Estimates, from a fitted model

Take the ML-estimated optical dielectric constant of Pb$_{0.45}$Sn$_{0.55}$S (lead tin sulfide) to be 12.6.